1. hexagonal Sr4Ta2O9 in P63/m: ML-r2SCAN stabilisation energy of the electron polaron 222 meV
2. BaSrBiNbO6 in P222: ML-r2SCAN stabilisation energy of the electron polaron 172 meV
3. HCdNO4 in Pna21: ML-r2SCAN stabilisation energy of the electron polaron 251 meV
4. orthorhombic YZnInTe3 in Fmm2: ML-r2SCAN+rVV10 and r2SCAN stabilisation energy of the electron polaron 19 meV